According to ML-DD-RSH-CAM, Hf on Al's site in AlSb (P63mc) (remark: further charges may be stable) has a charge-state transition level (0/−1) referenced to the VBM of 1.48 eV.

According to ML-r2SCAN+rVV10 with HSE06 band edges, Cu on Mg's site in Mg5Zn3CdS9 (P2/m) (remark: further charges may be stable) has a charge-state transition level (0/−1) referenced to the VBM of 1.39 eV.

According to ML-r2SCAN+rVV10 with HSE06 band edges, a Se vacancy in ordered Sr₀.₅Ca₀.₅Se (P2₁/c) (remark: further charges may be stable) has a charge-state transition level (0/−1) referenced to the VBM of 3.32 eV.

According to ML-r2SCAN+rVV10 with HSE06 band edges, Se substituting for Cl in BeCl₂ (Ibam) (remark: further charges may be stable) has a charge-state transition level (0/−1) referenced to the VBM of 3.82 eV.

At the ML-hybrid DFT (HSE06) level, Li substituting for Zn in KBe₃Zn₇P₁₅ (P2₁) (remark: further charges may be stable) shows a charge-state transition level (0/−1) referenced to the VBM of 0.10 eV.

According to ML-r2SCAN with HSE06 band edges, C substituting for O in BaNiO₂ (Cmcm) (remark: further charges may be stable) has a charge-state transition level (0/−1) referenced to the VBM of 1.47 eV.

At the ML-DD-RSH-CAM level, Cl substituting for O in C₁₉H₂₀O (Cmc2₁) (remark: further charges may be stable) shows a charge-state transition level (0/−1) referenced to the VBM of 5.43 eV.

At the ML-hybrid DFT (HSE06) level, Ge substituting for Si in Zn₂Si₃O₈ (P2₁/c) (remark: further charges may be stable) shows a charge-state transition level (0/−1) referenced to the VBM of 5.41 eV.

According to ML-DD-RSH-CAM, F substituting for O in BaZn₂Si₂O₇ (Cmcm) (remark: further charges may be stable) has a charge-state transition level (0/−1) referenced to the VBM of 6.77 eV.

According to ML-r2SCAN with HSE06 band edges, Fe on In's site in InSc3N4 (P-43m) (remark: further charges may be stable) has a charge-state transition level (0/−1) referenced to the VBM of 2.65 eV.

At the ML-r2SCAN+rVV10 with HSE06 band edges level, Te substituting for Se in LiCuCdSnSe₄ (I-4) (remark: further charges may be stable) shows a charge-state transition level (0/−1) referenced to the VBM of 1.75 eV.

According to ML-r2SCAN+rVV10 with HSE06 band edges, an Ag vacancy in Ag₂CdGeTe₂S₂ (C2) (remark: further charges may be stable) has a charge-state transition level (0/−1) referenced to the VBM of 0.04 eV.